Output of a DFT surrogate.

Formula	Space group	Functional	non-SOC r2SCAN band gap [eV]
CsPaSO6	Imma	ML-r2SCAN	2.74